Estimated by a model fitted to DFT

compound & method & remark & work of separation [J/m²] \\
\hline
TiAl (101)/Sn-ended 211 MAX-type Ti2SnC (0001) & ML-predicted r2SCAN+rVV10 & this method has passed no lab check, and failed one on pairs that react & 2.8 \\
film of tetragonal IrO2 (100) on cubic HfC (100) & ML-predicted r2SCAN+rVV10 & - & 2.5 \\
film of hexagonal Ti2GaC (0001) on cubic ScPt3 (100) & ML-predicted r2SCAN+rVV10 & - & 5.6 \\
Pm-3m SmRh(110) on I4/mmm TaNi2(001) & ML-predicted r2SCAN+rVV10 & - & 3.4 \\
R-3m Bi2Te2Se(0001) on I4/mmm Ba4As2O(001) & ML-predicted r2SCAN+rVV10 & - & 0.5 \\
film of cubic AgSbF6 (110) on cubic CdTe (110) & ML-predicted r2SCAN+rVV10 & - & 0.6 \\
film of hexagonal Mg (10-11) on orthorhombic Ca3VN3 (010) & ML-predicted r2SCAN+rVV10 & this method failed a lab check: work of separation & 0.8 \\
film of cubic Ta (110) on rhombohedral CaGa2As2 (11-20) & ML-predicted r2SCAN+rVV10 & this method failed a lab check: work of separation & 2.6 \\